YLaGe2O7 (space group C2) by ML-DFT (r2SCAN) → largest energy harvesting figure of merit e31,f²/ε 13.00 GPa
Ag2BaSiTe2S2 (space group C2) by ML-r2SCAN+rVV10 and r2SCAN → largest energy harvesting figure of merit e31,f²/ε 1.84 GPa
Zn2SnTePtS2 (space group Pca2_1) by ML-DFT (r2SCAN) → largest energy harvesting figure of merit e31,f²/ε 0.39 GPa
Be2In2O5 (space group R3m) by ML-DFT (r2SCAN) → largest energy harvesting figure of merit e31,f²/ε 1.42 GPa
Mg6Mn2SnGe3P12 (space group I-4) by ML-r2SCAN+rVV10 and r2SCAN → largest energy harvesting figure of merit e31,f²/ε 0.43 GPa
La2ScInS6 (space group R3) by ML-DFT (r2SCAN) → largest energy harvesting figure of merit e31,f²/ε 2.24 GPa
InSiF7 (space group P2_1) by ML-DFT (r2SCAN) → largest energy harvesting figure of merit e31,f²/ε 1.54 GPa
AlRbSe2 (space group I-42d) by ML-r2SCAN+rVV10 and r2SCAN → largest energy harvesting figure of merit e31,f²/ε 1.70 GPa
ZnV2O4 (space group C2221) by ML-r2SCAN+U and HSE06 → largest energy harvesting figure of merit e31,f²/ε 0.25 GPa
InGeBr3N4O10 (space group Pmc2_1) by ML-r2SCAN and HSE06 → largest energy harvesting figure of merit e31,f²/ε 0.31 GPa
BeBaO2 (space group I-42d) by ML-DFT (r2SCAN) → largest energy harvesting figure of merit e31,f²/ε 7.31 GPa
Ni2AsPO7 (space group Cm) by ML-DFT (r2SCAN) → largest energy harvesting figure of merit e31,f²/ε 7.61 GPa
Fe4SrMgO8 (space group F-43m) by ML-r2SCAN+U and HSE06 → largest energy harvesting figure of merit e31,f²/ε 0.80 GPa
Fe2Ba2OTe3 (space group P-4m2) by ML-r2SCAN and PBEsol+U → largest energy harvesting figure of merit e31,f²/ε 0.41 GPa
Sr2SiB2O7 (space group P-421m) by ML-DFT (r2SCAN) → largest energy harvesting figure of merit e31,f²/ε 0.39 GPa
Nd3SmIn4O12 (space group P-6m2) by ML-DFT (r2SCAN) → largest energy harvesting figure of merit e31,f²/ε 0.29 GPa
SrSe2O7 (space group P2_1) by ML-DFT (r2SCAN) → largest energy harvesting figure of merit e31,f²/ε 0.86 GPa
ordered BeTe0.6Se0.4 (space group I-4m2) by ML-DFT (r2SCAN) → largest energy harvesting figure of merit e31,f²/ε 0.98 GPa
AlBe2AgSe4 (space group Cm) by ML-r2SCAN+rVV10 and r2SCAN → largest energy harvesting figure of merit e31,f²/ε 0.61 GPa
NbTl3S4 (space group I-43m) by ML-r2SCAN+rVV10 and r2SCAN → largest energy harvesting figure of merit e31,f²/ε 6.61 GPa
InZn10CuS12 (space group P31m) by ML-DFT (r2SCAN) → largest energy harvesting figure of merit e31,f²/ε 0.61 GPa
HgPa4La2Ca2S16 (space group I-42d) by ML-DFT (r2SCAN) → largest energy harvesting figure of merit e31,f²/ε 0.54 GPa
SnSr8S6 (space group P6_3cm) by ML-DFT (r2SCAN) → largest energy harvesting figure of merit e31,f²/ε 0.45 GPa
Al12SrO19 (space group P6_3mc) by ML-DFT (r2SCAN) → largest energy harvesting figure of merit e31,f²/ε 2.30 GPa